Machine-learning estimates, not calculations

- tetragonal CuInS2(110) covered by cubic PdSb2(110): ML-r²SCAN+rVV10 (remark: this method failed a lab check: work of separation) work of separation 0.98 J/m^2